A fitted model's guesses (not calculations).

| Formula | Space group | Method | min. plasma freq. [eV] |
|---|---|---|---|
| monoclinic Al5Bi3Sn12V5W | P2 | ML-r2SCAN | 1.21 |
| tetragonal AgAu2Pd3Rh2Y2 | P4/nmm | ML-r2SCAN | 3.33 |